Formula, Symmetry, System, Theory, Remark, Result
Cs16SrZn7S16, R3, "interstitial S, in the growth that favours it most", ML-r²SCAN with HSE06 band edges, further charges may be stable, formation energy with Fermi level in mid gap 0.60 eV
orthorhombic Cs3NbTe2Se2, No. 35, (110) slab, an ML model of the study of adsorption in HSE06 (starting from r²SCAN+rVV10's structures), -, adsorption energy of C by HSE06 4.78 eV
Ba2BiInTe5, Cmc21, at 300 K, ML-r²SCAN+rVV10, -, isotopically pure lattice thermal conductivity 0.94 W/(m K)
monoclinic ZnBeTe2 (zinc beryllium telluride), No. 8, -, ML-r2SCAN, -, hole mass 0.43 m_e